All values below are estimates from a machine-learned model of what the named method would give, not calculations or measurements. Some random noise has been added.

For Cu at an interstitial site at the junction of a-Y2O3 and Si(100) (remark: an idealized interface; a learned potential made the glass), we find the ML-predicted r²SCAN bulk-to-interface transfer energy (dopant energy at the best interface site minus that in the semiconductor) to be about -0.12 eV.
The short answer is that the ML-predicted r²SCAN+rVV10 relaxed separation work for Cu(111)/BaO-terminated BaZrO3(001) with 1.9 atoms/nm² of O between film and substrate (remark: this method failed a lab check: a work of adhesion's change between two substrates) is 0.9 J m-2.
Turning to the Bi(0001)/β-gallia-structured Ga2O3(100) interface after the addition of a sheet density of 1.3e15 Ti atoms per cm² (remark: not checked against measurements), the ML-predicted r²SCAN relaxed separation work (lower of the values for leaving the impurity on the film or on the substrate) amounts to 0.8 J m-2.
The value we adopt for the ML-predicted r²SCAN+rVV10 work of separation (relaxed, with the impurity staying on whichever surface gives the lower energy) of the CuPd(110)/α-cristobalite-structured SiO2(111) interface with 1.2e15 F atoms per square centimetre (remark: this method failed a lab check: a work of adhesion's change between two substrates) is 1.0 J m-2.
The short answer is that the ML-predicted HSE binding energy E_b for neutral defects (positive = bound) for a Cd–Cu defect pair (CdSn–CuSn) in α-SnO (#129) is 0.79 eV.
Next is Au on N's site next to B on Si's site in Si2N2O (Cmc21), where ML-predicted HSE puts the binding energy (positive if they attract) (between neutral defects) at about 3.05 eV.
According to ML-predicted r²SCAN, the work of adhesion (energy per area to part the interface into relaxed surfaces, leaving the impurity where the energy is lower) for an interface holding 1.4e15 atoms/cm² of N between Rh(001) and rutile-structured TiO2(110) (remark: not checked against measurements) equals 0.1 J m-2.
In the case of the W(110)-on-V2C(111) interface carrying H at a coverage of 3/4 ML (remark: this method has passed no lab check, and failed one on pairs that react), the film-substrate work of separation (including relaxation, with the impurity remaining on the surface where it is more stable) from ML-predicted r²SCAN+rVV10 is 3.29 J m-2.
In ML-predicted r²SCAN+rVV10, the work of separation after relaxation associated with W(110) in contact with HfC(001) across an interface containing 12.8 atoms/nm² of F (remark: this method has passed no lab check, and failed one on pairs that react) is about 1.2 J m-2.
The ML-predicted HSE pairing energy (neutral pair from neutral constituents, energy cost of separating the pair) for Ba on Ge's site next to Br on O's site in rutile GeO2 (P42/mnm) is 4.11 eV.
The complex binding energy for neutral pair from neutral constituents (> 0 is attractive) for N on O's site next to Ta on Al's site in theta-Al2O3 (C2/m), according to ML-predicted HSE, is 4.9 eV.
At the ML-predicted r²SCAN+rVV10 level, the interfacial work of separation (both surfaces relaxed, impurity retained by the one that binds it more strongly) for the Ag(111)/tetragonal zirconia-structured ZrO2(001) boundary decorated with a sheet density of 9.3e14 F atoms per cm² (remark: this method failed a lab check: a work of adhesion's change between two substrates) is 1.3 J m-2.
Method: ML-predicted r²SCAN; property: work of separation (relaxed, with the impurity staying on whichever surface gives the lower energy); structure: the Li(110)/N-terminated Ta2N(-12-11) boundary decorated with 3.9 atoms of F per square nanometre (remark: not checked against measurements); value: about 2.2 J m-2.
Q: What is the ML-predicted HSE trap binding energy (last interstitial only, all species neutral, positive if trapped) for the complex formed when the C_i defect joins a vacancy with four In on neighbouring lattice sites in diamond-cubic germanium (Fd-3m, #227)? A: 3.1 eV.
For Ta(110) on Ti5Si3(10-10) with 1.3e15 S atoms per square centimetre between them (remark: this method has passed no lab check, and failed one on pairs that react), the relaxed work of adhesion at the ML-predicted r²SCAN+rVV10 level of theory is about 2.43 J m-2.
ML-predicted r²SCAN relaxed interfacial work of separation for Na(110) deposited over 1.7 Cl atoms per square nanometre on rock salt-structured TaN(001) (remark: not checked against measurements): 0.5 J m-2.
